# Output of a DFT surrogate for known or invented materials (not calculations)

We ran ML-r2SCAN meta-GGA on the lithium barium antimonide LiBaSb (Pnma, orthorhombic) and found that its r²SCAN bandgap excluding SOC is 0.94 eV.

When Li3GeF7 (Cm) is calculated with ML-r2SCAN meta-GGA, the r²SCAN bandgap excluding SOC is 6.96 eV.

We ran ML-r2SCAN meta-GGA on Mn4GaP3O13 (R3m, rhombohedral) and found that its r²SCAN bandgap excluding SOC is 1.90 eV.

When B9H16N2O7V (P2_1, monoclinic) is calculated with ML-r2SCAN meta-GGA, the r²SCAN bandgap excluding SOC is 1.71 eV.

When C3H16As2Mg2O8 (C2/c, monoclinic) is calculated with ML-r2SCAN meta-GGA, the r²SCAN bandgap excluding SOC is 5.25 eV.

We ran ML-r2SCAN meta-GGA on the barium hafnium selenide BaHfSe3 (P-1, triclinic) and found that its r²SCAN bandgap excluding SOC is 0.48 eV.

We ran ML-r2SCAN meta-GGA on C6H4Li2GaNO6 (P2_1, monoclinic) and found that its r²SCAN bandgap excluding SOC is 4.06 eV.

We ran ML-r2SCAN meta-GGA on Sr2MgTi3O9 (Pnma) and found that its r²SCAN bandgap excluding SOC is 2.54 eV.

We ran ML-r2SCAN meta-GGA on BaCa8HgP3F11 (Pc, monoclinic) and found that its r²SCAN bandgap excluding SOC is 1.50 eV.

When PdTeS4 (C2/m, monoclinic) is calculated with ML-r2SCAN meta-GGA, the r²SCAN bandgap excluding SOC is 0.18 eV.

We ran ML-r2SCAN meta-GGA on Mg2GaAlO5 (Ima2) and found that its r²SCAN bandgap excluding SOC is 3.79 eV.

When ordered Ba1.5Ca2.5RaTe5 (Pbam, orthorhombic) is calculated with ML-r2SCAN meta-GGA, the r²SCAN bandgap excluding SOC is 1.75 eV.